Surrogate-model predictions

surrogate hybrid DFT (HSE06) run on 4H-SiC (P63mc), F on C's site next to Se on Si's site (remark: shallow levels aren't counted) finished: charge-state transition level (+/0) under the CBM = 0.67 eV
estimated hybrid DFT (HSE06) run on alpha-GaN, substitutional Mo on the Ga site adjacent to substitutional Na on the Ga site (remark: shallow levels aren't counted) finished: charge-state transition level (+/0) under the CBM = 1.76 eV
ML-predicted hybrid DFT (HSE06) run on zinc-blende GaAs (F-43m), substitutional Te on the As site adjacent to a native Ga interstitial (remark: shallow levels aren't counted) finished: charge-state transition level (2+/0) under the CBM = 0.1 eV
estimated hybrid DFT (HSE06) run on 2H-AlN, missing N atom adjacent to the Be interstitial (remark: shallow levels aren't counted) finished: charge-state transition level (3+/2+) under the CBM = 3.3 eV
ML-predicted hybrid DFT (HSE06) run on C (Fd-3m), O on C's site next to interstitial Co (remark: shallow levels aren't counted) finished: charge-state transition level (0/-) under the CBM = 2.14 eV
ML-hybrid DFT (HSE06) run on theta-Al2O3 (C2/m), substitutional Ti on the Al site adjacent to the H interstitial (remark: shallow levels aren't counted) finished: charge-state transition level (0/-) under the CBM = 1.63 eV
ML-predicted hybrid DFT (HSE06) run on h-BN, substitutional F on the N site adjacent to the F interstitial (remark: shallow levels aren't counted) finished: charge-state transition level (+/0) under the CBM = 1.11 eV
ML-predicted hybrid DFT (HSE06) run on rock-salt MgO, substitutional Na on the Mg site adjacent to the Be interstitial (remark: shallow levels aren't counted) finished: charge-state transition level (+/-) under the CBM = 0.65 eV
ML-hybrid DFT (HSE06) run on diamond-cubic Ge (Fd-3m), substitutional Si atom adjacent to the C interstitial (remark: shallow levels aren't counted) finished: charge-state transition level (+/0) under the CBM = 0.71 eV
estimated hybrid DFT (HSE06) run on bixbyite In2O3, substitutional Mo on the In site adjacent to the Na interstitial (remark: shallow levels aren't counted) finished: charge-state transition level (4+/3+) under the CBM = 1.35 eV
ML-estimated hybrid DFT (HSE06) run on 2H-WSe2, Fe interstitial adjacent to the O interstitial (remark: shallow levels aren't counted) finished: charge-state transition level (+/0) under the CBM = 0.87 eV
ML-predicted hybrid DFT (HSE06) run on wurtzite BeO (P63mc), Li on Be's site next to interstitial Fe (remark: shallow levels aren't counted) finished: charge-state transition level (0/-) under the CBM = 3.16 eV
ML-predicted hybrid DFT (HSE06) run on zinc-blende SiGe (F-43m), In on Si's site next to a vacancy of Ge, an ordered alloy (remark: shallow levels aren't counted) finished: charge-state transition level (-/2-) under the CBM = 0.25 eV
ML-predicted hybrid DFT (HSE06) run on wurtzite ZnO, substitutional Be on the Zn site adjacent to the Mn interstitial (remark: shallow levels aren't counted) finished: charge-state transition level (2+/+) under the CBM = 0.91 eV
ML-estimated hybrid DFT (HSE06) run on cubic ZnS, substitutional Mg on the Zn site adjacent to substitutional W on the Zn site (remark: shallow levels aren't counted) finished: charge-state transition level (-/2-) under the CBM = 0.06 eV
estimated hybrid DFT (HSE06) run on 2H-MoS2 (P63/mmc), In on Mo's site next to Re on Mo's site (remark: shallow levels aren't counted) finished: charge-state transition level (0/-) under the CBM = 1.39 eV
estimated hybrid DFT (HSE06) run on hexagonal La2O3, substitutional Sc on the La site adjacent to substitutional Sr on the La site (remark: shallow levels aren't counted) finished: charge-state transition level (0/-) under the CBM = 4.55 eV
ML-estimated hybrid DFT (HSE06) run on monoclinic ZrO2 (P21/c), substitutional Nb on the Zr site adjacent to the C interstitial (remark: shallow levels aren't counted) finished: charge-state transition level (+/-) under the CBM = 1.97 eV
surrogate hybrid DFT (HSE06) run on HfSiO4 (I41/amd), substitutional La on the Hf site adjacent to substitutional S on the O site (remark: shallow levels aren't counted) finished: charge-state transition level (-/2-) under the CBM = 0.05 eV
surrogate hybrid DFT (HSE06) run on monoclinic Ga2O3, substitutional P on the O site adjacent to the H interstitial (remark: shallow levels aren't counted) finished: charge-state transition level (6+/4+) under the CBM = 3.12 eV